# ML estimates

We ran ML-r2SCAN+rVV10 with HSE06 band edges on interstitial H in MgCdSn2As4 (I-4) (remark: further charges may be stable) and found that its transition level above valence band (+1/0) is 0.8 eV.

We ran ML-r2SCAN with HSE06 band edges on Fe<sub>3</sub>Si on top of Si(111), with B segregation (remark: this method failed a lab check) and found that its electron barrier is 0.5 eV.

We ran ML-r2SCAN+rVV10 on amorphous Hf<sub>0.42</sub>Nb<sub>0.33</sub>Si<sub>0.19</sub>Al<sub>0.06</sub>O<sub>2.135</sub> (remark: a learned potential made the glass) and found that its density is 5.8 g/cm³.

When the interface of In<sub>0.75</sub>Ga<sub>0.25</sub>As<sub>0.4375</sub>P<sub>0.5625</sub> with In<sub>0.25</sub>Ga<sub>0.75</sub>As<sub>0.3125</sub>Sb<sub>0.6875</sub> grown on In<sub>0.625</sub>Al<sub>0.375</sub>As(110) is calculated with ML-HSE06+SOC (remark: this method failed a lab check), the hole barrier from the first layer into the second is -0.8 eV.

We ran ML-r2SCAN+rVV10 with HSE06 band edges on the Pt(111)/LiCl(001) interface and found that its electron barrier is 4.8 eV.

When SrNi3Ir2 (Cmcm) is calculated with ML-DFT-r2SCAN, the plasma frequency is 3.0 eV.

We ran ML-DFT-PBEsol on Pt2Ti4N3 (P-3m1) and found that its predicted band gap is 0.0 eV.

When Tl<sub>5</sub>As (C2/m) is calculated with ML-DFT-r2SCAN, the formation energy is 0.0 eV per atom.

When the (010) surface plane of Sr<sub>5</sub>CaMg<sub>6</sub> (Immm) is calculated with ML-DFT-r2SCAN, the surface energy is 0.5 J/m².

When amorphous Ti<sub>0.4</sub>Sc<sub>0.36</sub>Ta<sub>0.24</sub>O<sub>1.94</sub> is calculated with ML-r2SCAN+rVV10 (remark: a learned potential made the glass), the formation energy is -3.4 eV/atom.

We ran ML-HSE06+SOC on the interface of In<sub>0.375</sub>Ga<sub>0.625</sub>As<sub>0.8125</sub>P<sub>0.1875</sub> with In<sub>0.25</sub>Al<sub>0.6875</sub>Ga<sub>0.0625</sub>As<sub>0.875</sub>P<sub>0.125</sub> grown on Si(001) (remark: this method failed a lab check) and found that its electron barrier from the first layer into the second is 0.2 eV.

We ran ML-DFT-PBEsol on the (011) surface of Mg3Co4 (Immm) and found that its surface energy is 1.3 J/m².

When Ca2H3Br (P-3m1) is calculated with ML-DFT-HSE06, the predicted band gap is 2.4 eV.

We ran ML-r2SCAN+D3 on amorphous As32Sb13Se55 (remark: a learned potential made the glass) and found that its formation energy is -0.1 eV/atom.

When a Pd<sub>4</sub>S(100) contact to LaGaO<sub>3</sub>(001) is calculated with ML-r2SCAN+rVV10 with HSE06 band edges (remark: this method failed a lab check), the electron barrier is 2.7 eV.

When the (10-14) surface of (ZnSe2)(Se12) (R-3m) is calculated with ML-r2SCAN+rVV10, the surface energy is 0.2 J/m².